Estimates for ideal, clean interfaces

Compound & Theory & Interface separation energy [J m⁻²] \\
\hline
W5Si3-type V5Si3(100) with an orthorhombic Ag3Sn(001) overlayer & surrogate r2SCAN+rVV10 & 2.71 \\
body-centered cubic Nb(100) with a bcc Cs(100) overlayer & surrogate r2SCAN+rVV10 & 0.7 \\